ML estimates for real and hypothetical materials

Calculations on TiP on an InAlAs2(001) substrate with ML-r2SCAN meta-GGA yield a specific interface energy γi of 1.14 J/m². Calculations on Nb6C5 on AlGaAs2(001) with ML-r2SCAN meta-GGA yield a specific interface energy γi of 1.16 J/m². With ML-r2SCAN meta-GGA, we obtain for GdSi2 on an AlN(10-10) substrate a specific interface energy γi of 1.31 J/m². With ML-r2SCAN meta-GGA, we obtain for Ca on a Ga2AsP(001) substrate a specific interface energy γi of -3.09 J/m². Calculations on Hf4CuSi4 on Si(001) with ML-r2SCAN meta-GGA yield a specific interface energy γi of 1.18 J/m². Calculations on PtGe2 on an AlAs(001) substrate with ML-r2SCAN meta-GGA yield a specific interface energy γi of 0.70 J/m². Calculations on YSn2 on a Ge(111) substrate with ML-r2SCAN meta-GGA yield a specific interface energy γi of 0.09 J/m². Calculations on Zr3Ir on a CdSe(000-1) substrate with ML-r2SCAN meta-GGA yield a specific interface energy γi of -0.80 J/m². Calculations on InBi on a Ga2AsP(001) substrate with ML-r2SCAN meta-GGA yield a specific interface energy γi of 0.60 J/m². Calculations on Hf2Ga on an O-terminated diamond(100) substrate with ML-r2SCAN meta-GGA yield a specific interface energy γi of -5.56 J/m². Calculations on V on a H-terminated diamond(110) substrate with ML-r2SCAN meta-GGA yield a specific interface energy γi of 1.71 J/m². With ML-r2SCAN meta-GGA, we obtain for Li on a GaN(0001) substrate a specific interface energy γi of 0.24 J/m². Calculations on NiSi on AlGaN2(10-10) with ML-r2SCAN meta-GGA yield a specific interface energy γi of 1.62 J/m². Calculations on TaPt3 on a Ge(111) substrate with ML-r2SCAN meta-GGA yield a specific interface energy γi of 0.73 J/m². Calculations on V2H on a F-terminated diamond(110) substrate with ML-r2SCAN meta-GGA yield a specific interface energy γi of -3.23 J/m². With ML-r2SCAN meta-GGA, we obtain for Zr2Rh on an α-Ga2O3(0001) substrate a specific interface energy γi of -4.67 J/m².